Estimated by a model fitted to DFT

Task: estimate the ML-HSE06 result for a complex of F on the C site and a Mn atom occupying a Si site in 4H-SiC.
Answer: binding energy of the complex formed via F_C(+1) + Mn_Si(-1) → F_C–Mn_Si(0) 1.72 eV

Task: estimate the estimated HSE06 result for the Hf_Ga-O_i complex in wurtzite GaN (remark: shallow levels aren't counted).
Answer: +1/-1 transition level relative to the CBM (downward) 1.12 eV

Task: estimate the ML-estimated HSE06 result for Se substituting for O adjacent to Ti substituting for Al in theta-Al2O3 (C2/m).
Answer: binding energy (Fermi level at the valence band's top) -1.08 eV

Task: estimate the surrogate HSE06 result for Ta at a site normally held by Hf next to Mo substituting for Hf in monoclinic HfO2 (remark: shallow levels aren't counted).
Answer: transition level above valence band (+2/+1) 3.03 eV

Q: What does ML-predicted HSE06 give for a nearest-neighbor pair of an I_O substitution and a Cl_O substitution in β-Ga2O3?
A: The binding energy (positive if they attract) (Cl_O(+1) + I_O(+3) → Cl_O–I_O(+4)) is -0.6 eV.

Task: estimate the ML-estimated r2SCAN result for the Fe interstitial with charge +1 in diamond.
Answer: activation energy for migration 1.23 eV

Q: What does ML-predicted HSE06 give for Ca on Zr's site next to Fe on Zr's site in monoclinic ZrO2 (P21/c)?
A: The binding energy of the -1 complex is 0.81 eV.

Q: What does ML-predicted HSE06 give for a nearest-neighbor pair of P in place of one Si atom and a La_Si substitution in β-Si3N4 (P63/m) (remark: shallow levels aren't counted)?
A: The (0/-2) level measured from the valence band maximum is 4.42 eV.